1. Si(110) with a TiPt₈ overlayer, with interfacial Ge: ML-r2SCAN with HSE06 band edges (remark: this method failed a lab check) n-type Schottky barrier height 0.67 eV